# Values estimated by a neural network

With ML-r2SCAN with HSE06 band edges, we obtain for V_Sn in Mg₅Sn₃As₇P₇ (I4̄c2, #120) (at the chemical potential limit most favorable to the defect) (remark: further charges may be stable) a formation energy with Fermi level at valence band top (charge 0) of 2.22 eV. Calculations on SrHfRh2 (P4/mmm) with ML-r²SCAN yield a plasmonic quality −ε1/ε2 at 633 nm of 0.24.